Crystal & Space group & Case & Theory & Remark & Result \\
\hline
orthorhombic Mg3Be3TeSe3S2 & Pmc2_1 & native Se interstitial (Se_i), defect formation energy minimized over growth conditions & ML-r²SCAN with HSE06 band edges & further charges may be stable & formation energy with Fermi level in mid gap 2.11 eV \\
(1 0 0) monoclinic Sc5W2C7 surface & C2/m & - & ML-DFT (r2SCAN) & - & work function 3.75 eV \\
ReB2 on 6H-SiC(0001) & - & - & ML-DFT (r2SCAN) & - & interface energy 2.67 J/m² \\
amorphous Hf0.9Al0.1O1.95/GaAs stack & - & - & ML-r²SCAN with hybrid band edges & a learned potential made the glass; this method failed a lab check & electron barrier 2.13 eV \\
AlSbO4 & P21/c & Si on Al's site & ML-r²SCAN with HSE06 band edges & further charges may be stable & transition level above valence band (0/-1) 3.96 eV \\
P42/ncm AuBr(001) on R-3m B(11-20) & - & - & ML-r²SCAN+rVV10 with HSE06 band edges & - & valence offset (film less substrate) -1.06 eV \\
orthorhombic ZrTi2N4 & Pnma & neutral N monovacancy (V_N), N-rich & ML-DFT (r2SCAN) & - & defect formation energy 0.96 eV \\
monoclinic InIrBr6 & C2 & - & ML-r²SCAN+rVV10 & - & hole mass 1.92 m_e \\
orthorhombic YLuO3 & Pnma & - & ML-HSEsol & - & static permittivity 30.2 \\
LaCuIn & P-62m & (11-21) surface & ML-DFT (r2SCAN) & - & adsorption energy of CO by r2SCAN -1.65 eV \\
amorphous Ge39Si36Ta25 oxide & - & - & ML-r²SCAN+rVV10 & a learned potential made the glass & formation energy -2.50 eV/atom \\
β-Al0.5In0.5GaO3/β-AlGaO3 interface, (001) orientation, at the in-plane lattice constant of β-Al0.75Ga1.25O3 & - & - & an ML model of a dielectric-dependent hybrid+SOC & this method failed a lab check & electron barrier from the first layer into the second 1.08 eV \\
amorphous Ga11Sb4Se85 & - & - & ML-r²SCAN with HSE06's shift & a learned potential made the glass; this method failed a lab check & predicted Tauc gap 1.30 eV \\
amorphous SiO2/HfO2 with an oxide layer of 75% Hf and 25% Ba & - & - & ML-DFT (r2SCAN) & a learned potential made the glass; this method failed a lab check; the HfO2 is largely crystalline & threshold shift -0.554 V \\
(1 0 0) tetragonal BaFeC surface & P4/nmm & - & ML-RPBE & - & adsorption energy of CO by RPBE -1.61 eV \\
monoclinic PtSn3O5 & P2/m & - & ML-r²SCAN+rVV10 & - & energy of formation -1.54 eV per atom \\
melt-quenched amorphous SiO2-Al2O3-Li2O-SrO (12 mol% SrO, 10.8 mol% Al2O3 and 9 mol% Li2O, balance SiO2) & - & - & ML-DFT (r2SCAN) & a learned potential made the glass & static dielectric constant 6.05 \\
tetragonal Cu2AsF & P4_122 & - & ML-hybrid DFT (HSE06) & - & predicted band gap 0.00 eV \\
orthorhombic RbCeHgO3 & Pmmn & - & ML-DFT (r2SCAN) & - & predicted band gap 0.07 eV \\
rhombohedral Ti7V16SiO56 & R-3 & - & ML-DFT (r2SCAN) & - & shear modulus 36.7 GPa \\
film of K (110) on ReO3 (110) & - & - & ML-r²SCAN+rVV10 & this method failed a lab check & work of separation 1.78 J/m² \\
Sr2CaMoO6 & I4/m & (210) surface, from the bulk band edges & ML-DFT (r2SCAN) & - & ionization potential 6.21 eV \\
trigonal BaCu2S2 & P-3m1 & neutral S monovacancy (V_S), S-rich & ML-DFT (r2SCAN) & - & defect formation energy 3.46 eV \\
melt-quenched amorphous La2O3-doped Ta2O5 (9 mol% La2O3) & - & - & ML-DFT (r2SCAN) & a learned potential made the glass & static dielectric constant 19.4 \\